Rough figures, taken from calculations and perturbed at random.

The predicted binding energy (positive if they attract) (between neutral defects) for Mg on Ga's site next to interstitial H in zinc-blende GaP (F-43m), using approximate DFT-HSE06, is 2.75 eV.
The predicted shift of the band offsets (Al0.25Ga0.75N less GaN) for substitutional As on the N site at the Al$_{0.25}$Ga$_{0.75}$N/GaN(0001) interface (2.85×10¹⁴ per cm²), using approximate DFT-HSE06, is -0.21 eV.
The segregation energy (from the interior of Si) for F in an interfacial interstitial site of the Si-on-Si$_{0.75}$Ge$_{0.25}$(001) heterostructure (1.66×10¹⁴ per cm²) (remark: the alloy is an ordered stand-in), according to approximate DFT-r2SCAN, is 0.00 eV.
For Si$_\text{i}$ migration in BN (boron nitride) (F$\bar{4}$3m, zinc-blende, q = +2), we find the approximate DFT-HSE06 migration barrier (in all three dimensions) to be 4.14 eV.
The approximate DFT-HSE06 prediction for the transition level below conduction band (-1/-2) of a defect pair of lithium incorporated on the magnesium sublattice and nitrogen incorporated on the oxygen sublattice in MgO (magnesium oxide) is 2.70 eV.
Property: upper bound on the migration barrier (in all three dimensions); system: S migration by the vacancy mechanism in GeO2 (P3121, α-quartz, on O's site, paired with a vacancy of O, charge +2); approximate DFT-r2SCAN value: 2.98 eV.
Question: For W in Mo at 900 K, what is the free energy of segregation to grain boundaries in approximate DFT-r2SCAN? Answer: about 0.08 eV.
Based on approximate HSE06 + spin-orbit coupling, the hole barrier from the first layer into the second for In0.1875Ga0.8125As/Al0.25Ga0.75As on In0.1875Ga0.8125As(001) is estimated at 0.2 eV.
With exchange and correlation described by approximate r2SCAN (VASP, relaxed), the shift of the electron barrier for S substituting for Si on the film side of the a-Ti$_{0.50}$(Si,Ge)0.50/Si$_{0.5}$Ge$_{0.5}$ contact (site 2, coordinated to 2 Ti, 3 Ge and 2 Si, sample 1) is about 0.05 eV.
Next is O on C's site next to S on C's site in 4H-SiC (P63mc), where approximate DFT-HSE06 puts the transition level above valence band (+2/+1) at 2.82 eV.
The short answer is that the approximate DFT-HSE06 binding energy (positive if they attract) (between neutral defects) for F on S's site next to P on S's site in 2H-MoS2 (P63/mmc) is 0.7 eV.
The approximate DFT-HSE06 prediction for the transition level below conduction band (+2/0) of a defect pair of phosphorus incorporated on the silicon sublattice and an interstitial hydrogen atom in Si$_{2}$N$_{2}$O (disilicon dinitride oxide) (Cmc2$_{1}$) (remark: P_Si–H_i(+2) is lower with its parts further apart) is 3.99 eV.
What does approximate DFT-HSE06 give for the transition level above valence band (-3/-4) of a defect pair of beryllium incorporated on the gallium sublattice and a gallium vacancy in GaSb (gallium antimonide) (remark: at or just beyond a band edge in HSE06)? 0.22 eV.
If approximate DFT-r2SCAN is used for a defect pair of beryllium incorporated on the boron sublattice and a nitrogen vacancy in c-boron nitride (remark: Be_B–v_N(-2) has rearranged away from the named sites), the resulting transition level above valence band (-1/-2) is about 5.1 eV.
The approximate DFT-HSE06 number for the migration barrier (at least along [1 2 -1]) of V$_\text{Ga}$-mediated Zr$_\text{Ga}$ diffusion in GaSb (gallium antimonide) (q = -2) is 1.6 eV.
Approximate DFT-HSE06 metastable transition level below conduction band (0/-1) for a defect pair of magnesium incorporated on the aluminum sublattice and nitrogen incorporated on the oxygen sublattice in rhombohedral lanthanum aluminate (remark: Mg_Al–N_O(0) is lower with its parts further apart): about 4.05 eV.
Entry for a defect pair of yttrium incorporated on the tin sublattice and yttrium incorporated on the tin sublattice in alpha-tin monoxide: approximate DFT-HSE06 metastable transition level above valence band (+2/+1) = 0.9 eV.
